None of the values below was calculated or measured; each is a machine-learned estimate of what the named method would yield. Some random noise has been added.

If estimated r2SCAN is used for a layer of Cu(001) on a substrate of aluminium diboride-type MgB2(10-11) with an amount of N equivalent to 0.15 ML sandwiched between them (remark: not checked against measurements), the resulting relaxed separation energy per unit area is about 1.8 J/m².
Checked the estimated r2SCAN interfacial work of separation for the AgMg(110)/IrO2(100) (rutile structure) interface with 1.4e15 B atoms per square centimetre (remark: not checked against measurements) and got about 2.4 J/m².
We report the estimated r2SCAN work of separation for the interface between Pt(001) and TiSi2(001) (C54 structure) containing a sheet density of 4.3e14 Zr atoms per cm² (remark: not checked against measurements) as 3.2 J/m².
When MoSi-ended A15-type Mo3Si(001) covered first with 1.3e15 atoms/cm² of N and then with Ta(110) (remark: this method has passed no lab check, and failed one on pairs that react) is treated with estimated r2SCAN+rVV10, the relaxed separation work is 2.4 J/m2.
The estimated r2SCAN+rVV10 functional places the work of separation after relaxation for Ag(111) on B-ended aluminium diboride-type TaB2(0001) with 6.9e14 atoms/cm² of F trapped beneath the film (remark: this method has passed no lab check, and failed one on pairs that react) at 1.4 J/m².
Result for Cd(0001) in contact with tetragonal zirconia-type ZrO2(101) across an interface containing 1.2e15 atoms/cm² of B (remark: not checked against measurements), estimated r2SCAN level, relaxed work of separation: 0.65 J/m2.
Turning to a layer of W(110) on a substrate of molybdenum disilicide-type WSi2(101) with F at a dose of 9.3e14 cm^-2 sandwiched between them (remark: this method has passed no lab check, and failed one on pairs that react), the estimated r2SCAN+rVV10 relaxed work of adhesion amounts to about 0.8 J/m2.
The table lists the estimated r2SCAN film-substrate work of separation (including relaxation, with the impurity remaining on the surface where it is more stable) for the RuAl(110)-on-rhombohedral oxyfluoride-type YOF(0001) interface carrying N at an areal density of 6.0 nm^-2 (remark: not checked against measurements) as 0.45 J/m².
For tetragonal zirconia-type HfO2(101) coated with Nb(110), with an amount of Cr equivalent to 0.44 ML at the boundary (remark: this method failed a lab check: a work of adhesion's change between two substrates), estimated r2SCAN+rVV10 gives the relaxed separation work as 1.5 J/m2.
In the estimated r2SCAN+rVV10 description of an interface holding 2/3 ML of B between Pd(111) and S-ended 211 MAX-type Ti2SC(0001) (remark: this method has passed no lab check, and failed one on pairs that react), the work of separation after relaxation is about 1.8 J/m2.
The estimated r2SCAN value of the relaxed separation work for the K(110)/molybdenum disilicide-type WSi2(001) boundary decorated with Cr at 1.83 monolayer coverage (remark: not checked against measurements) is 0.81 J/m².
Estimated r2SCAN+rVV10 | Ru(0001) on MgO(110) (rock salt structure) with B at an areal density of 7.2 nm^-2 trapped beneath the film (remark: this method failed a lab check: a work of adhesion's change between two substrates) | relaxed film-substrate work of separation | 3.4 J/m²
Here the relaxed film-substrate work of separation for TiN(001) deposited over Cl at 5.0 atoms per nm² on rutile-type OsO2(110) (remark: this method has passed no lab check, and failed one on pairs that react) is given by estimated r2SCAN+rVV10 as 1.6 J/m².
Question: For the Be(0001)/B-ended aluminium diboride-type NbB2(0001) boundary decorated with an amount of P equivalent to 0.08 ML (remark: this method has passed no lab check, and failed one on pairs that react), what is the relaxed separation energy per unit area in estimated r2SCAN+rVV10? Answer: 1.40 J/m².
The estimated r2SCAN+rVV10 number for the work of separation (relaxed, with the impurity staying on whichever surface gives the lower energy) of the Fe(110)-on-rutile-type ZnF2(110) interface carrying Mg at a dose of 9.7e14 cm^-2 (remark: this method failed a lab check: a work of adhesion's change between two substrates) is about 1.1 J/m2.
Estimated r2SCAN | the Ru(0001)/Zr-ended CaZrO3(010) (orthorhombic perovskite structure) stack with Al at 1/4 monolayer coverage between the layers (remark: not checked against measurements) | relaxed work of separation (cost per unit area of detaching the film, with the impurity on the more favourable face) | 1.96 J/m2
The table lists the estimated r2SCAN relaxed work of adhesion for an overlayer of Ag(111) on Ti-ended Mn5Si3-type Ti5Si3(10-11) with H at 0.88 monolayer coverage at the buried interface (remark: not checked against measurements) as 1.1 J/m2.
For an interface holding H at a dose of 1.0e15 cm^-2 between Au(001) and IrO2(101) (rutile structure) (remark: this method has passed no lab check, and failed one on pairs that react), the relaxed separation work (lower of the values for leaving the impurity on the film or on the substrate) at the estimated r2SCAN+rVV10 level of theory is 0.63 J/m².
